These calculated values have been blurred a little, so none is exact.

With the approximate HSE functional, the energy barrier for three-dimensional migration for H migration by the interstitial mechanism in Cu2O (Pn-3m, cuprite, charge +1) works out to about 0.57 eV.
The approximate HSE value of the migration energy for two-dimensional diffusion in the (0 0 1) plane for the sulfur–vacancy pair moving on the oxygen sublattice in lithium tantalate (R3c, rhombohedral, rhombohedral, doubly positive) (remark: The lowest form's or the saddle's largest moves, in the smaller cell and then in HSE06, add up to over 0.8 Å, so HSE06's value is less sure) is about 2.08 eV.
Based on approximate HSE, the migration barrier height along [0 0 1] for Zn migration by the interstitial mechanism in GeO2 (P3121, α-quartz, charge +2) is estimated at 0.09 eV.
Modelling the silicon–vacancy pair moving on the gold sublattice in gold (Fm-3m, cubic, fcc) with approximate r²SCAN, one finds that the energy barrier for three-dimensional migration is 0.2 eV.
The value we adopt for the approximate HSE migration barrier height along [0 1 0] of chromium interstitial migration in alumina (C2/m, monoclinic, θ-phase, net charge 0, unpaired electrons: 4) is about 0.18 eV.
